Estimates, from a fitted model

Columns: ML-estimated volume per atom [Å³/atom]; ML-estimated bulk modulus B [GPa]
K2LiMg4NiH13: 11.4, 36.5
LiCu2SbS4: 20, 57
AgBi2Te3Cl: 30, 36.4
ReOF0.8Cl3.2: 23, 12.8
Rb3GeTe3: 40, 13.9
Ba4Ga6O13: 16.2, 78
Cu2SnHgO4: 14.0, 117
Sm4Ge2S3O7: 15.8, 113
CsH2ClO5 (Pbca): 14.9, 15.6
Tm5Mn4Si14: 15.9, 120
ErCuO3: 11.8, 147
Mg21Ga6O2: 19.5, 52
CuC3N4H6Br: 11.2, 15.6
NbRu2O6: 10.8, 247
RbAsSO4F2: 16.3, 15.6
Lu6Ge2Mo (P-62m): 24, 73
InC3O: 14.5, 48.8
BaBAu: 23, 64
NdSiAg3: 19.4, 88
Al2P3H7Tl5NO12: 13.9, 28.7
PrH3: 10.9, 75
TmInHo2: 28, 54
ErNbO4: 12.2, 180
Ta0.92V0.08Cr2: 13.9, 243